Estimates for ideal, clean interfaces

crystal & method & remark & separation work [J/m2] \\
\hline
MgAu(110) on TiO$_{2}$(101) (P4$_{2}$/mnm) & ML-estimated r2SCAN+rVV10 & this method failed a lab check: work of separation & 1.59 \\
Hf$_{2}$Si(001) on VB$_{2}$(10$\bar{1}$2) & ML-estimated r2SCAN+rVV10 & - & 4.72 \\